Estimates, from a fitted model

Each compound, then its ML-estimated polycrystalline shear modulus [GPa]
MoTe | 23
Rh8Ge2S3 | 63
hexagonal Zn2Ge (space group P6_3/mmc, No. 194) | 33
Zr3Fe5 | 63
BaSeS3 | 14
Al2Lu2O7Sr | 110
Sc1.8Rb0.2SiO5 (space group C2/c) | 74
SbTeH6C6 | 5.4
Ca5Zn3Co2C6O23 | 39
Mn0.49Cu0.51Pt3 | 80
Mg2Si0.79Sn0.14Ge0.06Sb0.01 | 44
Zn2SiGeAs4 | 43
LaAl8Cr4 | 70
MoTaMn | 100
B0.19As0.81Cl3 | 4.6
BaEu(GeO3)2 | 41